- orthorhombic Cu₂Ca₃O₅ [Immm], Cu–Ca antisite pair, charge: 0: ML-r2SCAN ΔE for site exchange of a nearby atom pair 2.48 eV
- LaGe2 [Cmcm], Ge and La on each other's sites, charge: 0: ML-r2SCAN ΔE for site exchange of a nearby atom pair 3.32 eV
- triclinic W₇Mo₇Cu₂Ca₂S₅₉ [P-1], S–Mo antisite pair, charge: 0: ML-r²SCAN+rVV10 ΔE for site exchange of a nearby atom pair 3.44 eV
- tetragonal Pb₂Bi₄Sn₃Gd₆O₂₅ [P4₂nm], Gd–Sn antisite pair, charge: 0: ML-r2SCAN ΔE for site exchange of a nearby atom pair 1.22 eV
- trigonal Ca₂MgC₃O₉ [P-3c1], Mg–Ca antisite pair, charge: 0: ML-r2SCAN ΔE for site exchange of a nearby atom pair 0.85 eV
- tetragonal Co₁₀MnTa₃B₄ [P-4], Co–Mn antisite pair, charge: 0: ML-r2SCAN ΔE for site exchange of a nearby atom pair 0.15 eV
- orthorhombic AlInP₂ [Pmc2₁], In–P antisite pair, charge: 0: ML-r²SCAN+rVV10 ΔE for site exchange of a nearby atom pair 3.71 eV
- tetragonal RuZr₇ [I4/mmm], Ru–Zr antisite pair, charge: 0: ML-r2SCAN ΔE for site exchange of a nearby atom pair 1.08 eV
- hexagonal FeO [P6₃mc], Fe–O antisite pair, charge: 0: ML-r²SCAN+U ΔE for site exchange of a nearby atom pair 9.12 eV
- orthorhombic Sr₄P₄O₁₁ [Cmmm], P–Sr antisite pair, charge: 0: ML-r²SCAN+U ΔE for site exchange of a nearby atom pair 5.02 eV
- monoclinic AsSeS [C2/m], As–Se antisite pair, charge: 0: ML-r²SCAN+rVV10 ΔE for site exchange of a nearby atom pair 0.72 eV
- cubic CuFe₃ [Pm-3n], Cu–Fe antisite pair, charge: 0: ML-r2SCAN ΔE for site exchange of a nearby atom pair 0.01 eV